The ML-estimated ionization energy of Li3LaCl6 (Fm-3m) is close to 8.52 eV.